Throughout this document, values are a machine-learned model's estimates of what the named functional would produce, not calculations or measurements. Some random noise has been added.

The ML-predicted HSE06 data give the pair binding energy (energy of the isolated neutral defects minus that of the neutral pair) for B at an interstitial site and the Cr-on-Ge substitution in adjacent positions in the rutile GeO2 lattice as 2.8 eV.
The ML-predicted HSE06 number for the pairing energy (isolated neutral defects minus neutral pair, positive if bound) of a complex of the Te-on-S substitution and one Fe atom in an interstitial position at nearest-neighbour separation in ZnS (F-43m) is 0.7 eV.
For the first-neighbour pair formed by one Be atom in place of a host In atom and a single Te atom replacing P in zinc-blende InP (remark: all defects neutral), the ML-predicted HSE06 binding energy is 1.8 eV.
The ML-predicted HSE06 prediction for the neutral-state binding energy of Al substituting for Ca directly beside a single Cr atom replacing Ca in CaF2 is 1.0 eV.
In ML-predicted HSE06, the defect-defect binding energy associated with the nearest-neighbour configuration of a single La atom replacing Mg and one H atom in place of a host O atom in MgO (remark: all defects neutral) is about 3.4 eV.
For the Fe-on-Si substitution directly beside Sn occupying one Si site in Si2N2O (Cmc21), the complex binding energy (sum of the two neutral formation energies minus that of the neutral pair) expected from ML-predicted HSE06 is about 1.1 eV.
Turning to the product of an interstitial O atom falling into the Hf vacancy in HfSiO4 (I41/amd), the ML-predicted HSE06 pairing energy (isolated neutral defects minus neutral pair, positive if bound) amounts to 4.1 eV.
If you need the binding energy (separated minus paired, all defects neutral) for a pair of adjacent defects in zinc-blende ZnTe comprising Pd at an interstitial site and Sb on the Te sublattice, ML-predicted HSE06 gives 2.0 eV.
The pair stabilization energy (energy saved by combining two neutral defects into a neutral complex) that ML-predicted HSE06 assigns to B at an interstitial site next to a single Fe interstitial in rutile TiO2 is -0.8 eV.
In ML-predicted HSE06, the binding energy (neutral pair relative to its separate neutral parts, positive if bound) associated with a pair of adjacent defects in HfO2 (P21/c) comprising an extra Ag atom between lattice sites and substitutional Se on the O site is about 0.7 eV.
The ML-predicted HSE06 prediction for the pair stabilization energy (energy saved by combining two neutral defects into a neutral complex) of the Li interstitial paired with Cd occupying one La site at nearest-neighbour distance in LaAlO3 (R-3c) is about 5.2 eV.
